# Approximate values from a learned model

[ML-HSE06+SOC] MgS0.5Se0.5/AlSb heterojunction, strained to InP (001) (remark: this method failed a lab check): hole barrier from the first layer into the second = -2.49 eV
[ML-HSE06+SOC] InP0.5Sb0.5/In0.125Al0.875As0.5625Sb0.4375 heterojunction, strained to CdTe (001) (remark: this method failed a lab check): hole barrier from the first layer into the second = 0.07 eV
[ML-HSE06+SOC] Al0.875Ga0.125N/InN heterojunction, strained to Al0.5625Ga0.4375N (0001) (remark: this method failed a lab check): hole barrier from the first layer into the second = -1.45 eV
[ML-HSE06+SOC] In0.4375Al0.5625As0.875Sb0.125/InAs0.1875P0.8125 heterojunction, strained to InAs (110) (remark: this method failed a lab check): hole barrier from the first layer into the second = 0.21 eV
[ML-HSE06+SOC] In0.1875Al0.125Ga0.6875As0.125P0.875/AlAs0.9375P0.0625 heterojunction, strained to InP (110) (remark: this method failed a lab check): hole barrier from the first layer into the second = 0.21 eV
[ML-HSE06+SOC] In0.5Al0.5Sb/In0.8125Al0.1875As on In0.5625Ga0.4375Sb(001) (remark: this method failed a lab check): hole barrier from the first layer into the second = 0.16 eV
[ML-HSE06+SOC] In0.875Al0.125As/In0.625Ga0.375As0.75P0.25 on AlAs0.5625P0.4375(001) (remark: this method failed a lab check): hole barrier from the first layer into the second = 0.15 eV
[ML-HSE06+SOC] Si0.03125Ge0.96875/Si0.25Ge0.75 heterojunction, strained to Si0.21875Ge0.78125 (001) (remark: this method failed a lab check): hole barrier from the first layer into the second = 0.21 eV
[ML-HSE06+SOC] In0.875Ga0.125As/InAs0.5625Sb0.4375 heterojunction, strained to InAs (001) (remark: this method failed a lab check): hole barrier from the first layer into the second = -0.44 eV
[ML-HSE06+SOC] In0.3125Al0.6875As/Si0.28125Ge0.71875 on GaAs(110) (remark: this method failed a lab check): hole barrier from the first layer into the second = -0.62 eV
[ML-HSE06+SOC] ZnS0.75Se0.25/GaAs0.9375Sb0.0625 heterojunction, strained to ZnS (001) (remark: this method failed a lab check): hole barrier from the first layer into the second = -1.68 eV
[ML-HSE06+SOC] Al0.0625Ga0.9375As0.5Sb0.5/GaP on InP(001) (remark: this method failed a lab check): hole barrier from the first layer into the second = 0.40 eV